{"compound": "CaSrRhGa", "space_group": "P-43m, cubic", "method": "ML-r2SCAN meta-GGA", "imaginary dielectric function ε_2 (interband only) at 0.5 eV": 65}